Predictions of a model fitted to DFT for materials that may not exist:

(0001)-oriented ZrAs2Te6 surface (#162)
functional: ML-r2SCAN+D4
surface energy: 0.12 J/m²

AlN(000-1)–AuSb2 interface
functional: ML-r²SCAN
interface energy: 1.97 J/m²

Mg2Co3Ge (#166)
functional: ML-r²SCAN
estimated band gap: 0.00 eV

Nb4C3 (Cmmm), (201) surface
functional: ML-r²SCAN
work function: 3.73 eV

Ca4MgO5 (#160), antisite O on the Mg sublattice (O(Mg)), in the growth that favours it most
functional: ML-r2SCAN with HSE06 band edges
remark: further charges may be stable
formation energy with Fermi level in mid gap: 1.69 eV

(100)-oriented CuZnScTe3 surface (#12)
functional: ML-RPBE
adsorption energy of H by RPBE: 1.10 eV

AlGaSb (87.5% Al)–AlGaSb (18.75% Al) heterointerface (substrate: GaSb(001))
functional: ML-HSE06+SOC
remark: this method failed a lab check
hole barrier from the first layer into the second: -0.31 eV

Li3Mg4 (#148)
functional: ML-r²SCAN
energy of formation: -0.04 eV per atom

Na2Li6Hf3ZrO12 (#2)
functional: ML-HSE
electronic permittivity: 3.32

MgCdMnTe3 (#156)
functional: ML-r2SCAN+rVV10
estimated band gap: 1.94 eV

BaSbO2Cl (Cmcm), interstitial C, in the growth that favours it most
functional: ML-r2SCAN with HSE06 band edges
remark: further charges may be stable
formation energy with Fermi level in mid gap: 4.64 eV

(100)-oriented Th6ReTe5 surface (#12)
functional: ML-r2SCAN+rVV10
work function: 3.31 eV